Estimates, from a fitted model

# ML-estimated bulk modulus [GPa]; ML-estimated formation enthalpy per atom [eV/atom]; ML-estimated Vickers hardness [gigapascals]
W0.8Mo0.2: 305 -0.03 4.60
Cr2 Fe6 Mg1 Se3 Te7: 41.2 -0.37 2.13
Ce1 Pt3 Zn1: 143 -0.9 4.61
Ge8 H7: 20.2 0.12 2.80
Cs2V2H2Ni3O10: 47.6 -1.8 4.47
Ga1 Se2 (space group Fm-3m, cubic): 29.5 -0.58 1.84
Fe2 N1 Sr1 Ta1: 127 -0.51 8.4
Ta0.21W0.79B: 345 -0.49 29.5
CuO6Ta2: 197 -2.6 9.0
Sr2.5Ca2.5P3F (space group P63/mcm): 52 -1.8 3.67
Ba6 Cu2 Li3 Mn1 Si10: 49.5 -0.47 4.35
K1 N1 O1 S1: 17.1 -0.8 0.96
ordered In0.5Al0.5O: 117 -2.4 8.2
Ba0.92Ni4Sb9.2Sn2.8: 78 -0.31 4.73
TmAl0.3Au2.7C3 (space group P63/mmc): 110 0.09 4.32
Cs1 Cu1 H3: 12.5 -0.15 1.46
F1 Ni1: 104 -1.4 2.66
Ni12 P7 Y2: 177 -0.8 8.8
Gd6 O27 Sn6 W2: 164 -2.8 7.6
CsFe2O3: 59 -1.7 3.74
As2 Cu1 Ni1 Sr1: 64 -0.64 2.93
EuNi1.94Fe0.06Ge2: 87 -0.60 4.21
LuGaO3: 187 -3.1 13.1
Cd1 Cl9 Cs1 Cu7 O8 Se2: 25.5 -1.0 2.32